Surrogate-model predictions

ML-estimated r2SCAN+rVV10 run on hexagonal AlB2(10-12) on top of CsCl-type NdZn(110) finished: work of separation W_sep = 2.67 J/m^2
ML-estimated r2SCAN+rVV10 run on tetragonal Zr5Te4(110) on top of fcc Pt(100) finished: work of separation W_sep = 2.71 J/m^2
ML-estimated r2SCAN+rVV10 run on tetragonal Ta4N5(100) on top of orthorhombic Ba2ZnAs2(010) (remark: this method failed a lab check: work of separation) finished: work of separation W_sep = 1.11 J/m^2
ML-estimated r2SCAN+rVV10 run on bcc Nb(110) on top of orthorhombic MoP2(021) finished: work of separation W_sep = 3.97 J/m^2
ML-estimated r2SCAN+rVV10 run on Pm-3n Mo3Si(100) on Fd-3m La2Sn2O7(100) (remark: this method failed a lab check: work of separation) finished: work of separation W_sep = 1.57 J/m^2
ML-estimated r2SCAN+rVV10 run on orthorhombic LaRh(010) on top of zinc-blende AlSb(100) (remark: this method failed a lab check: work of separation) finished: work of separation W_sep = 1.59 J/m^2
ML-estimated r2SCAN+rVV10 run on hexagonal V2AlC(0001) on top of trigonal Ag2F(01-11) finished: work of separation W_sep = 3.32 J/m^2
ML-estimated r2SCAN+rVV10 run on monoclinic Hf2Te(001) on top of C15 LuIr2(100) finished: work of separation W_sep = 2.4 J/m^2
ML-estimated r2SCAN+rVV10 run on P6/mmm FeSn(20-21) on Pbcm TlF(100) (remark: this method failed a lab check: work of separation) finished: work of separation W_sep = 0.34 J/m^2
ML-estimated r2SCAN+rVV10 run on Pm-3m MgAg(110) on Cmce P(010) (remark: this method failed a lab check: work of separation) finished: work of separation W_sep = 1.02 J/m^2
ML-estimated r2SCAN+rVV10 run on tetragonal Ba2ZnN2(001) on top of trigonal MgAl2C2(0001) finished: work of separation W_sep = 1.13 J/m^2
ML-estimated r2SCAN+rVV10 run on tetragonal CuAl2(101) on top of fcc Co(110) finished: work of separation W_sep = 3.73 J/m^2